Estimates for ideal, clean interfaces

orthorhombic PdGe (101) on top of cubic Mg2Sn (111) was studied in estimated r2SCAN+rVV10 (remark: this method failed a lab check: work of separation), where its W_sep equals 1.6 J/m².
Within estimated r2SCAN+rVV10, orthorhombic Y3Ge5 (010) on top of trigonal TiS2 (0001) (remark: this method failed a lab check: work of separation) is found to have a W_sep of 1.17 J/m².
Within estimated r2SCAN+rVV10, P-3m1 Ni2In3(0001) on R-3m Sb2Te3(0001) (remark: this method failed a lab check: work of separation) is found to have a W_sep of 0.76 J/m².
R-3m Sr3P2O8(0001) on Pn-3m SiC2N4(111) was studied in estimated r2SCAN+rVV10, where its W_sep equals 1.18 J/m².
Within estimated r2SCAN+rVV10, P42/mnm TaO2(101) on P63/mmc BaAgSb(0001) (remark: this method failed a lab check: work of separation) is found to have a W_sep of 0.48 J/m².
Within estimated r2SCAN+rVV10, F-43m CdSe(100) on Fm-3m LaP(100) is found to have a W_sep of 1.05 J/m².
Within estimated r2SCAN+rVV10, a Tl (0001) coating on tetragonal zirconia-type HfO2 (101) (remark: this method failed a lab check: a work of adhesion's change between two substrates) is found to have a W_sep of 0.52 J/m².
cubic VRh3 (100) on top of cubic Cs (110) was studied in estimated r2SCAN+rVV10, where its W_sep equals 1.14 J/m².
cubic InSb (111)A on top of trigonal SrMg2Bi2 (0001) was studied in estimated r2SCAN+rVV10, where its W_sep equals 0.87 J/m².
cubic HoTl (111) on top of cubic Mg2Si (111) was studied in estimated r2SCAN+rVV10 (remark: this method failed a lab check: work of separation), where its W_sep equals 1.38 J/m².
Cu(001) on MoO3(100) (molybdite structure) was studied in estimated r2SCAN+rVV10 (remark: this method failed a lab check: a work of adhesion's change between two substrates), where its W_sep equals 1.13 J/m².
Fm-3m Pd(111) on P-62m CaAgP(10-10) was studied in estimated r2SCAN+rVV10 (remark: this method failed a lab check: work of separation), where its W_sep equals 2.94 J/m².
Fm-3m HfC(100) on Pnma Pt2Ge3(201) was studied in estimated r2SCAN+rVV10, where its W_sep equals 2.31 J/m².
Within estimated r2SCAN+rVV10, tetragonal CaHCl (001) on top of trigonal CaZn2P2 (10-11) is found to have a W_sep of 0.3 J/m².
Within estimated r2SCAN+rVV10, CuPd(110) on MoSi-ended Mo3Si(001) (A15 structure) (remark: this method has passed no lab check, and failed one on pairs that react) is found to have a W_sep of 3.92 J/m².
hexagonal Pt2Ge (10-10) on top of cubic Nb3Te (111) was studied in estimated r2SCAN+rVV10, where its W_sep equals 4.33 J/m².
Within estimated r2SCAN+rVV10, a Ta (110) coating on NaF (001) (remark: this method failed a lab check: a work of adhesion's change between two substrates) is found to have a W_sep of 0.46 J/m².
Within estimated r2SCAN+rVV10, tetragonal Ba2OTe (001) on top of cubic Si (111) is found to have a W_sep of 0.79 J/m².
tetragonal FePt (101) on top of cubic PtAl (100) was studied in estimated r2SCAN+rVV10, where its W_sep equals 2.82 J/m².
Within estimated r2SCAN+rVV10, hexagonal Hf5Si3 (10-10) on top of cubic Rh (100) is found to have a W_sep of 6.05 J/m².
P63/mmc Tm(0001) on Fm-3m ErSb(100) was studied in estimated r2SCAN+rVV10, where its W_sep equals 2.07 J/m².
Within estimated r2SCAN+rVV10, hexagonal Hf2S (10-12) on top of trigonal HfSe2 (0001) (remark: this method failed a lab check: work of separation) is found to have a W_sep of 1.65 J/m².
cubic TiRu (100) on top of cubic NiSi2 (110) was studied in estimated r2SCAN+rVV10, where its W_sep equals 4.28 J/m².
orthorhombic Ru2Si (001) on top of rhombohedral RbHoSe2 (10-11) was studied in estimated r2SCAN+rVV10 (remark: this method failed a lab check: work of separation), where its W_sep equals 1.09 J/m².